Estimates, from a fitted model

Columns: ML-estimated band gap [eV]; ML-estimated bulk modulus [GPa]; ML-estimated highest optical mode frequency [cm⁻¹]; ML-estimated Debye temperature [K]; ML-estimated thermal conductivity [W/(m K)]
LiSe2Sm: 2.46 42.2 238 250 1.9
Mg0.9Zn0.1CuSb: 0.62 65 235 300 8
Ba0.32Sr0.68TiO3: 3.35 150 663 480 4.3
Ni0.9Cu0.1O: 3.02 181 521 550 13
MoS1.9O0.1: 1.90 55 521 320 49
In0.99Al0.01As: 0.41 58 255 240 16
BiS0.65Se0.35I: 1.37 23.6 275 130 0.61
K3O8P2Sm: 7.24 55 1086 400 1.5
P2PbRb2Se6: 1.96 18.5 468 140 0.51
Ce0.7Sm0.3O1.9: 3.14 183 541 430 6.2
La0.44Ti1.56O2.28N0.66: 0.66 176 769 580 3.3
Fe0.2Ni0.8O: 3.43 186 490 560 14
Ag2Ba0.25Sr0.75GeS4: 1.87 47.1 402 220 0.52
IMoNa3O4: 4.11 29.2 900 250 1.5
Cu0.08Ni0.92WO4: 2.83 174 908 420 4.2
Er3Mg0.46Cd0.04SiS7: 2.75 75 530 300 1.1
AlBr2.4Cl0.6: 5.53 8.0 483 120 1.0
GeHo3O7Rb: 5.16 121 802 390 1.8
Rb1.54Ti6.8Cu1.2O16: 2.23 126 921 490 2.2
La0.9Ce0.1Br2.25I0.75: 3.79 28.5 183 160 0.64
Li0.21La0.79TiO3: 2.99 157 774 520 2.2
MnLi3N3W: 1.79 94 859 440 6.4
Mg2Se4Sn: 1.77 42.9 301 240 1.3
CrBi2I1.84Cl0.16O11: 2.58 47.0 946 230 1.0